Machine-learning estimates for materials that may not exist (not first-principles results):

Q: What does ML-r2SCAN+rVV10 with HSE06 band edges give for a KBr (100)/Ba2ZrS4 (101) heterostructure?
A: The valence band offset (KBr relative to Ba2ZrS4) is -1.8 eV.

Task: estimate the ML-r2SCAN with HSE06's shift result for amorphous In27Ge19As13Te41 (remark: a learned potential made the glass; this method failed a lab check).
Answer: predicted E_Tauc 0.4 eV